crystal & theory & valence-band offset (La2Hf2O7 minus SiO2) [eV] \\
\hline
cubic lanthanum hafnate (110)/silica (001) (P41212) & ML-r2SCAN+rVV10 with HSE06 band edges & 1.53 \\